Neural-network predictions for known or invented materials:

ML-DFT-HSE06 predicts that S-site F (F<sub>S</sub>) in K<sub>2</sub>Y<sub>4</sub>Sn<sub>2</sub>S<sub>11</sub> (No. 130) (remark: further charges may be stable) has a transition level ε(0/−) measured from the VBM of 1.87 eV. ML-r2SCAN with HSE06 band edges predicts that Si-site Al (Al<sub>Si</sub>) in SiO<sub>2</sub> (No. 15) (remark: further charges may be stable) has a transition level ε(0/−) measured from the VBM of 2.28 eV. ML-r2SCAN with HSE06 band edges predicts that O-site C (C<sub>O</sub>) in Zr<sub>3</sub>SiO<sub>8</sub> (No. 121) (remark: further charges may be stable) has a transition level ε(0/−) measured from the VBM of 2.96 eV. ML-r2SCAN with HSE06 band edges gives As on O's site in Rb2Mo2(SeO3)3F2 (Cm) (remark: further charges may be stable) a transition level ε(0/−) measured from the VBM of 2.03 eV. ML-DD-RSH-CAM predicts that S-site Br (Br<sub>S</sub>) in GaS (No. 187) (remark: further charges may be stable) has a transition level ε(0/−) measured from the VBM of 2.23 eV. ML-DFT-HSE06 gives Sr-site Li (Li<sub>Sr</sub>) in Sr<sub>3</sub>SiO (No. 62) (remark: further charges may be stable) a transition level ε(0/−) measured from the VBM of 0.00 eV. ML-r2SCAN+rVV10 with HSE06 band edges gives Sc-site Mg (Mg<sub>Sc</sub>) in ScInS<sub>3</sub> (No. 36) (remark: further charges may be stable) a transition level ε(0/−) measured from the VBM of 0.20 eV. ML-DFT-HSE06 predicts that La-site Be (Be<sub>La</sub>) in LaTiSi<sub>2</sub>OsO<sub>10</sub> (No. 2) (remark: further charges may be stable) has a transition level ε(0/−) measured from the VBM of 0.64 eV. ML-r2SCAN with HSE06 band edges gives P-site O (O<sub>P</sub>) in CdIn<sub>4</sub>P<sub>4</sub>S (No. 160) (remark: further charges may be stable) a transition level ε(0/−) measured from the VBM of 1.41 eV. ML-DFT-HSE06 gives O-site N (N<sub>O</sub>) in scheelite-type KIO<sub>4</sub> (remark: further charges may be stable) a transition level ε(0/−) measured from the VBM of 3.15 eV. ML-DFT-HSE06 gives Zn on Ga's site in GaSb (F-43m) (remark: further charges may be stable) a transition level ε(0/−) measured from the VBM of 0.01 eV. ML-DFT-HSE06 gives Ge vacancy in Y2GeTe4 (C2/m) (remark: further charges may be stable) a transition level ε(0/−) measured from the VBM of 0.06 eV. ML-r2SCAN+rVV10 with HSE06 band edges gives S-site F (F<sub>S</sub>) in Ga<sub>2</sub>S<sub>9</sub> (No. 2) (remark: further charges may be stable) a transition level ε(0/−) measured from the VBM of 0.84 eV. ML-r2SCAN+rVV10 with HSE06 band edges predicts that As on Se's site in ScSiSe3 (R-3) (remark: further charges may be stable) has a transition level ε(0/−) measured from the VBM of 1.05 eV. ML-DFT-HSE06 gives Al-site Mg (Mg<sub>Al</sub>) in AgAlSe<sub>2</sub> (No. 33) (remark: further charges may be stable) a transition level ε(0/−) measured from the VBM of 0.14 eV. ML-r2SCAN+rVV10 with HSE06 band edges gives O-site N (N<sub>O</sub>) in Pb<sub>8</sub>O<sub>7</sub>S (No. 6) (remark: further charges may be stable) a transition level ε(0/−) measured from the VBM of 0.55 eV. ML-DFT-HSE06 gives an As monovacancy (V<sub>As</sub>) in CdZnAs<sub>4</sub> (No. 7) (remark: further charges may be stable) a transition level ε(0/−) measured from the VBM of 0.79 eV. ML-DFT-HSE06 predicts that Te vacancy in AuGaTeSe (Cc) (remark: further charges may be stable) has a transition level ε(0/−) measured from the VBM of 0.97 eV. ML-r2SCAN+rVV10 with HSE06 band edges predicts that S on Cl's site in PrSCl (P4/nmm) (remark: further charges may be stable; 4f levels left out) has a transition level ε(0/−) measured from the VBM of 0.60 eV. ML-DD-RSH-CAM predicts that S on La's site in NaCa2LaS4 (P2/m) (remark: further charges may be stable) has a transition level ε(0/−) measured from the VBM of 1.80 eV. ML-DFT-HSE06 gives Mo-site W (W<sub>Mo</sub>) in NdMoO<sub>4</sub>Br (No. 2) (remark: further charges may be stable; 4f levels left out) a transition level ε(0/−) measured from the VBM of 2.83 eV. ML-r2SCAN+rVV10 with HSE06 band edges predicts that a S monovacancy (V<sub>S</sub>) in PbCu<sub>2</sub>S<sub>2</sub> (No. 62) (remark: further charges may be stable) has a transition level ε(0/−) measured from the VBM of 1.04 eV. ML-r2SCAN with HSE06 band edges gives Zn-site Cu (Cu<sub>Zn</sub>) in LaZnPO (No. 129) (remark: further charges may be stable) a transition level ε(0/−) measured from the VBM of 0.11 eV. ML-DD-RSH-CAM gives Al-site Rh (Rh<sub>Al</sub>) in Al<sub>2</sub>CS (No. 115) (remark: further charges may be stable) a transition level ε(0/−) measured from the VBM of 1.48 eV. ML-DFT-HSE06 gives a Mg-on-Al antisite defect (Mg<sub>Al</sub>) in Mg<sub>2</sub>AlSbN<sub>4</sub> (No. 31) (remark: further charges may be stable) a transition level ε(0/−) measured from the VBM of 0.68 eV. ML-r2SCAN with HSE06 band edges predicts that Mg-site Zn (Zn<sub>Mg</sub>) in Y<sub>4</sub>Mg<sub>6</sub>In<sub>4</sub>Te<sub>9</sub>Se<sub>5</sub> (No. 5) (remark: further charges may be stable) has a transition level ε(0/−) measured from the VBM of 1.34 eV. ML-r2SCAN with HSE06 band edges gives Al-site Mg (Mg<sub>Al</sub>) in BaAl<sub>2</sub>O<sub>4</sub> (No. 173) (remark: further charges may be stable) a transition level ε(0/−) measured from the VBM of 1.59 eV. ML-r2SCAN with HSE06 band edges predicts that O-site C (C<sub>O</sub>) in CdO (No. 216) (remark: further charges may be stable) has a transition level ε(0/−) measured from the VBM of 1.42 eV. ML-r2SCAN+rVV10 with HSE06 band edges gives P on S's site in TiS3 (P21/m) (remark: further charges may be stable) a transition level ε(0/−) measured from the VBM of 0.51 eV. ML-r2SCAN with HSE06 band edges predicts that Ga-site Fe (Fe<sub>Ga</sub>) in Ga<sub>2</sub>S<sub>3</sub> (No. 9) (remark: further charges may be stable) has a transition level ε(0/−) measured from the VBM of 1.42 eV. ML-r2SCAN with HSE06 band edges predicts that O-site F (F<sub>O</sub>) in MgAl<sub>2</sub>O<sub>4</sub> (No. 2) (remark: further charges may be stable) has a transition level ε(0/−) measured from the VBM of 6.36 eV. ML-DFT-HSE06 predicts that a Pb monovacancy (V<sub>Pb</sub>) in Ca<sub>7</sub>ZnPb<sub>4</sub>O<sub>16</sub> (No. 143) (remark: further charges may be stable) has a transition level ε(0/−) measured from the VBM of 1.79 eV.